Estimates for ideal, clean interfaces

Calculations on Fm-3m HoAs(100) on P63/mmc Re(0001) with surrogate r²SCAN+rVV10 yield a work of separation of 2.5 J/m^2.

With surrogate r²SCAN+rVV10, we obtain for the tetragonal TiAl(001)/trigonal AgScSe2(0001) interface (remark: this method failed a lab check: work of separation) a work of separation of 2.32 J/m^2.

Calculations on Ag(001) on top of BeAl2O4(101) with surrogate r²SCAN+rVV10 (remark: this method failed a lab check: a work of adhesion's change between two substrates) yield a work of separation of 0.85 J/m^2.

Calculations on the cubic Mo3Ga(111)/zircon-type TbVO4(100) interface with surrogate r²SCAN+rVV10 (remark: this method failed a lab check: work of separation) yield a work of separation of 1.9 J/m^2.

With surrogate r²SCAN+rVV10, we obtain for the cubic ZrN(100)/orthorhombic Co2Si(100) interface a work of separation of 4.14 J/m^2.

Calculations on P42/nmc ZrO2(001) on Fd-3m MgAl2O4(100) with surrogate r²SCAN+rVV10 yield a work of separation of 3.08 J/m^2.

Calculations on the ε-Cu15Si4(110)/tetragonal Hf3Ge2(111) interface with surrogate r²SCAN+rVV10 yield a work of separation of 3.68 J/m^2.

Calculations on the monoclinic Ta2Se3(10-1)/CsCl-type SmRh(110) interface with surrogate r²SCAN+rVV10 yield a work of separation of 1.6 J/m^2.

Calculations on the cubic LaMg2(111)/trigonal PtSe2(0001) interface with surrogate r²SCAN+rVV10 yield a work of separation of 2.08 J/m^2.

With surrogate r²SCAN+rVV10, we obtain for the fcc Ni(100)/cubic HoTl(100) interface a work of separation of 3.69 J/m^2.

With surrogate r²SCAN+rVV10, we obtain for the cubic LaCd(110)/C15 HfMo2(110) interface a work of separation of 3.04 J/m^2.

Calculations on the fcc Pd(111)/orthorhombic Ag2GeO3(001) interface with surrogate r²SCAN+rVV10 (remark: this method failed a lab check: work of separation) yield a work of separation of 2.02 J/m^2.